Estimates, from a fitted model

For each compound: ML-estimated E_g [eV]; ML-estimated formation enthalpy per atom [eV/atom]
Cu₀.₇Ag₁.₃ZnSnS₄ 1.59, -0.52
Ho₂S₇Si₂ 3.09, -1.5
Rb₃SiTe₃ 2.42, -1.0
AlBi₃O₉Te 3.01, -1.6
N₂O₃Tb₄ 2.41, -3.0
K4ZrF8 8.70, -3.5
C₂MnS₆SeSr₂ 2.99, -1.0
tetragonal CuPr₂Se₄ (space group I4/mmm) 1.14, -1.7
ErV0.7P0.3O4 3.73, -3.2
KNiCO3F 4.43, -1.9
Fe₂O₁₃Sr₂Zr₄ 2.27, -3.2
Cu₂.₀₆Zn₁.₀₂Ge₀.₄₈₄₅Sn₀.₀₈₅₅As₀.₄₁S₄ 1.81, -0.53
K4Co3PbO7 1.60, -1.5
Y2Cd0.6Hg0.4S4 (space group Fd-3m) 2.12, -1.8
Cu₂Zn₀.₉Cd₀.₁SnS₄ 1.50, -0.59
Sn₀.₀₁Mg₀.₉₉Se 4.45, -1.5
As₂Ca₃ 1.56, -1.3
cubic Ce₀.₉Y₀.₁S₂ (space group Fm3̄m) 1.73, -2.1
Cu2CdBaO4 1.27, -1.4
AuBr₅Na₂O₁₅ 2.96, -0.29
monoclinic GeIn₂Li₂O₆ (space group Cc) 4.10, -2.0
ordered CaS₀.₂₅Se₀.₇₅ 3.99, -2.4
Br₃LiNa₂ 6.92, -1.9
S0.1Pd0.9I2O6 1.56, -0.41
H₃AuCSN₂ 3.24, 0.07
Al₂Fe₂HgO₇ 2.22, -2.2
cubic GaNaS₂ (space group Fm3̄m) 3.49, -1.2
Tl9Bi13O24 2.19, -1.1
Y2NiS4 1.30, -1.8
BaCuIF 3.51, -2.2
CdBr₀.₀₆Cl₁.₉₄ 5.85, -1.3
Ca₃GaN₃ 1.80, -0.9